Estimated by a model fitted to DFT

## TiAl(101) (P4/mmm)/VIr3(110) (Pm-3m)
ML-r2SCAN+rVV10 results
work of separation: 5.09 J/m²

## Ba2TiO4(001) (P2_1/c)/NaYS2(10-14) (R-3m)
ML-r2SCAN+rVV10 results
work of separation: 1.02 J/m²

## MnGa(001) (P4/mmm)/TiGe2(111) (Fddd)
ML-r2SCAN+rVV10 results
work of separation: 2.93 J/m²

## W(100) (Im-3m)/YPd3(100) (Pm-3m)
ML-r2SCAN+rVV10 results
work of separation: 4.6 J/m²